A fitted model's guesses for materials that may not exist (not first-principles results)

Calculations on SnP$_2$S$_6$ [Cc] with ML-r²SCAN+rVV10 yield a predicted minimum direct energy gap of 1.78 eV.
With ML-r2SCAN meta-GGA, we obtain for Ce$_2$Hg$_2$PtO$_5$ [Cmce] a predicted minimum direct energy gap of 0.62 eV.
With ML-GW (G0W0@r²SCAN), we obtain for Sr$_2$As$_2$O$_7$ [C2/m] a predicted minimum direct energy gap of 6.90 eV.
With ML-HSE06 hybrid DFT, we obtain for Sr2Sc2O5 [P4/mmm] a predicted minimum direct energy gap of 3.67 eV.